# Output of a DFT surrogate for known or invented materials (not calculations)

Compound & Space group & Method & CIELAB lightness \\
\hline
ordered Ba$_{2.5}$Sr$_{2.5}$In$_{4}$Pd & F222, orthorhombic & ML-DFT (r2SCAN) & 77.4 \\
C10HfMnTi8 & P63/mmc & ML-DFT (r2SCAN) & 74.5 \\
Sc$_{3}$SiB$_{5}$ & Imma, orthorhombic & ML-DFT (r2SCAN) & 71.6 \\
VMoRhPt & Pmmm & ML-DFT (r2SCAN) & 84.9 \\
Zn$_{2}$Ga$_{22}$Cu$_{9}$ & Cmmm, orthorhombic & ML-DFT (r2SCAN) & 90.3 \\
Cr$_{2}$GeN & P6$_{3}$/mmc, hexagonal & ML-DFT (r2SCAN) & 77.1 \\
La$_{4}$IrPtSeS$_{3}$ & P$\bar{4}$m2, tetragonal & ML-r2SCAN+rVV10 & 57.9 \\
SnYAg$_{2}$Ga$_{2}$ & P$\bar{3}$m1, trigonal & ML-DFT (r2SCAN) & 82.1 \\
Hf$_{14}$Ni$_{39}$As$_{7}$PdPt & C2/m, monoclinic & ML-DFT (r2SCAN) & 79.0 \\
LaY$_{6}$Ir$_{5}$AuSe$_{3}$ & P3m1, trigonal & ML-r2SCAN+rVV10 & 71.4 \\
Sr$_{2}$In$_{6}$Ba$_{3}$ & P$\bar{6}$2m, hexagonal & ML-DFT (r2SCAN) & 77.7 \\
Zn$_{35}$Si$_{3}$Pd$_{22}$ & Ama2, orthorhombic & ML-DFT (r2SCAN) & 82.4 \\
Sr$_{2}$HfVC$_{2}$N$_{2}$ & P6$_{3}$/mmc, hexagonal & ML-DFT (r2SCAN) & 65.1 \\
Nb2CuNiN & P4/mmm & ML-DFT (r2SCAN) & 77.4 \\
Dy$_{12}$MnV$_{3}$Cd$_{3}$Fe$_{2}$Rh$_{3}$ & P1, triclinic & ML-DFT (r2SCAN) & 76.1 \\
NaRh$_{2}$(P$_{2}$O$_{7}$)$_{2}$ & Pmmn, orthorhombic & ML-DFT (r2SCAN) & 41.3 \\
NiBi & Cmcm, orthorhombic & ML-DFT (r2SCAN) & 80.5 \\
YZn2RhSi & Imm2 & ML-DFT (r2SCAN) & 77.1 \\
Ca$_{2}$Fe$_{3}$CuSb$_{4}$ & P$\bar{4}$m2, tetragonal & ML-DFT (r2SCAN) & 70.4 \\
SrAuGe & P2$_{1}$3, cubic & ML-DFT (r2SCAN) & 75.0 \\
V4NiSn & P4/mcc & ML-DFT (r2SCAN) & 79.5 \\
LaScZn$_{4}$ & P6/mmm, hexagonal & ML-DFT (r2SCAN) & 77.2 \\
Ca$_{2}$Pt$_{3}$Zn$_{5}$ & C2, monoclinic & ML-DFT (r2SCAN) & 83.2 \\
ScInSn$_{4}$Pd$_{10}$ & P$\bar{6}$, hexagonal & ML-DFT (r2SCAN) & 79.6 \\
Hf$_{4}$CdSb$_{2}$As & P$\bar{6}$m2, hexagonal & ML-DFT (r2SCAN) & 73.3 \\
ordered TiAl$_{0.5}$Ga$_{0.5}$Zn$_{2}$Ir$_{4}$ & P4/mmm, tetragonal & ML-DFT (r2SCAN) & 76.7 \\
ScCoPtAl & F$\bar{4}$3m, cubic & ML-DFT (r2SCAN) & 74.7 \\
Si$_{2}$MoP & Cmcm, orthorhombic & ML-DFT (r2SCAN) & 73.6 \\
Mg$_{3}$Cr$_{2}$Co$_{14}$Rh$_{27}$W$_{6}$ & C222, orthorhombic & ML-DFT (r2SCAN) & 83.6 \\
La2YAlGa6Ni4 & Cmm2 & ML-DFT (r2SCAN) & 76.5 \\
Zr$_{2}$V$_{3}$Bi & P6$_{3}$/mmc, hexagonal & ML-DFT (r2SCAN) & 78.3 \\
Cu6AgAl & P4/mmm & ML-DFT (r2SCAN) & 87.3 \\